## Sc3NiIr2 in Cmmm, (100) surface
ML-r²SCAN results
work function Φ: 4.0 eV

## PtBa6As2(20-1) in C2/m
ML-r²SCAN results
work function Φ: 2.5 eV

## AlCo8Si4(10-14) in R-3m
ML-r²SCAN results
work function Φ: 4.6 eV

## AlRuB2 in Pnma, (201) surface
ML-r²SCAN results
work function Φ: 4.6 eV